Estimates, from a fitted model

# ML-estimated heat of formation [eV/atom]; ML-estimated highest zone-center phonon frequency [cm⁻¹]; ML-estimated thermal conductivity [W/m·K]
Ni₂Au is 0.02 250 65
SmBiO₃ is -2.5 600 1.33
yttrium monohydride is -0.62 910 25.6
Cu₃C is 0.35 650 30.2
CuPb is 0.04 180 49.6
Na₂MgTa₂S₇ is -1.3 430 0.98
strontium phosphide is -1.2 240 1.77
Nd₂Sn₂S₇ is -1.4 350 1.06
NdCo₀.₈Fe₀.₂O₂.₉₈₅ is -2.6 670 3.41
K₂LiHgIBr₄ is -1.4 300 0.376
Cd₀.₉₉Zn₀.₀₁S is -0.78 290 10.9
Mg3H2Pd3O7 is -1.7 1600 5.6
YbH₁.₇₂F₀.₂ is -1.0 1200 3.04
Br₄Zr [I4₁/amd] is -1.6 280 0.89
samarium oxyfluoride is -4.2 470 4.87
NW₂ is -0.18 560 28.5
potassium hexachloroplumbate is -1.5 290 0.80
Gd0.9Cr1.98Mo0.096V0.024 is 0.05 300 4.89
Zn2H8Se3N2O12 is -1.0 2400 0.95
BeCoF₄ is -2.9 830 3.36
Os₃Al is -0.10 300 20.3
V2Si [P63/mmc] is -0.53 460 12.6
arsenic monoxide [Pm3̄m] is -0.9 540 18.5
AlBRe is -0.43 670 31.5